Estimated by a model fitted to DFT

estimated r2SCAN+rVV10 run on Cmcm Y3Ge4(001) on Pmc21 AlGaN2(110) [wurtzite (10-10)] (remark: this method failed a lab check: work of separation) finished: work per unit area to separate the interface into two free surfaces = 2.53 J m-2
estimated r2SCAN+rVV10 run on TbZn(110) on top of WB2(0001) finished: work per unit area to separate the interface into two free surfaces = 3.64 J m-2